ML-r2SCAN predicts that La2Dy15Sc45Al8Au6 [R-3m] has a resistivity times mean free path along best axis of 28.0 ×10⁻¹⁶ Ω m².

ML-r2SCAN predicts that Al5Ca2PdSc3Si2Zn6 [P-62m] has a resistivity times mean free path along best axis of 20.2 ×10⁻¹⁶ Ω m².

ML-r2SCAN predicts that As2PdSn4 [C2/m] has a resistivity times mean free path along best axis of 16.5 ×10⁻¹⁶ Ω m².

ML-r2SCAN gives InRu3Sb4V [Pmmm] a resistivity times mean free path along best axis of 21.8 ×10⁻¹⁶ Ω m².